crystal; symmetry; system; theory; remark; result
interface between Pd(111) and lithium metasilicate-type Li2SiO3(100); -; -; ML-r2SCAN+rVV10; this method failed a lab check; separation work 0.7 J/m^2
(100)-oriented Cr4CuSe8V surface; F-43m; from the bulk band edges; ML-DFT-HSE06; -; E_vac − E_VBM 5.8 eV
Y6Ni7Ag3Au; Pc; -; ML-DFT-r2SCAN; -; G 32 GPa
Al2GaSiSe3; P-3m1; -; ML-HSE06+D3; -; heat of formation -0.7 eV/atom